At the ML-DFT-r2SCAN level, the (010) surface plane of KMgAlSe3 (space group Cm) shows an ionization potential of 5.41 eV.
At the ML-r²SCAN with HSE06 band edges level, a HfW2/Si(111) stack, with Sn segregation (remark: this method failed a lab check) shows an electron injection barrier of 0.36 eV.
According to ML-DFT-r2SCAN, zirconium in silver at 900 K has a segregation free energy at grain boundaries (ΔF_seg) of -0.12 eV.
At the ML-DFT-r2SCAN level, Cs2KMoOF5 (space group I4mm) shows an ion-clamped dielectric constant of 2.53.
At the ML-DFT-r2SCAN level, amorphous Si0.65Sc0.35OxNy (N/(N+O) = 0.19) (remark: a learned potential made the glass) shows an estimated band gap including tail states of 3.39 eV.
According to ML-r²SCAN+U, Hf3Ta4SiNi4O24 (space group Pccm) (remark: without LO-TO splitting) has a highest phonon wavenumber at q = 0 (without LO–TO splitting) of 958 cm⁻¹.
At the ML-r²SCAN+rVV10 level, Mg30CdZnSe31 (space group Cm) shows an estimated E_g of 2.07 eV.
According to ML-DFT-r2SCAN, HfRu4Ge2 (space group P-6m2) has an estimated E_g of 0.00 eV.
According to ML-GW (G0W0@HSE06), Ca3RhO6 (space group R-3) has an estimated E_g of 2.16 eV.
At the ML model of a dielectric-dependent hybrid + SOC level, KNbO3/SrHfO3 on a (001) Ba0.5Sr0.5Zr0.25Sn0.75O3 substrate (remark: this method failed a lab check) shows a conduction-band edge of the second layer above that of the first layer of 3.03 eV.
According to ML-DFT-r2SCAN, O in Cu at 500 K has a segregation free energy at grain boundaries (ΔF_seg) of -0.87 eV.
According to ML-DFT-r2SCAN, Sr2Mn2Nb6Ni (space group Pm) has a shear modulus G of 29.0 GPa.
At the ML-DFT-r2SCAN level, NaTiF5 (space group Immm) shows a hole eff. mass of 5.0 m0.
At the ML-DFT-r2SCAN level, Mg4Ag15Al (space group P4/mmm) shows an estimated E_g of 0.00 eV.
According to an ML model of the study of adsorption in HSE06 (starting from r²SCAN's structures), the (11-21) surface plane of Nb4P3N (space group P6_3/mmc) has a HSE06 adsorption energy of CO of -1.88 eV.
According to ML-DFT-r2SCAN, largely disordered Pb3Ti on amorphous Al2O3 with 7 O/nm² between them (remark: a learned potential made the glass) has an ideal work of separation with unrelaxed surfaces of 2.58 J m-2.
At the ML-r²SCAN+rVV10 with HSE06 band edges level, a film of Tl(0001) on Li2O(110) shows an electron injection barrier of 3.53 eV.
At the ML model of a dielectric-dependent hybrid + SOC level, β-Al1.5In0.5O3/β-AlIn0.5Ga0.5O3 on β-Al0.5Ga1.5O3(001) (remark: this method failed a lab check) shows a valence-band edge of the first layer above that of the second layer of -0.30 eV.
According to ML-r²SCAN with hybrid band edges, amorphous Pt0.7Al0.3O1.85 on monolayer WSe2 (remark: a learned potential made the glass; this method failed a lab check) has a conduction-band edge of the insulator above that of the semiconductor of 0.12 eV.
According to ML-DFT-r2SCAN, the (100) surface plane of LaN (space group Fm-3m) has an ionization potential of 2.80 eV.
According to ML-r²SCAN+rVV10, single-layer ZrNCl on a RhTe2 electrode has a work of separation without relaxation of 0.22 J m-2.
According to ML-DFT-r2SCAN, Pd3Cu21Si2Au10 (space group C2/m) has an estimated E_g of 0.00 eV.
According to ML-HSE06 + SOC, Si1−xGex (x = 0.25)/Si1−xGex (x = 0.28125) on a (001) Si substrate (remark: this method failed a lab check) has a conduction-band edge of the second layer above that of the first layer of 0.01 eV.
At the ML model of a learned potential level, amorphous SrO/TiO2/Ta2O5-doped SiO2 (16.5 mol% SrO, 4.1 mol% TiO2 and 3.1 mol% Ta2O5) shows a mass per unit volume of 2.94 g/cm³.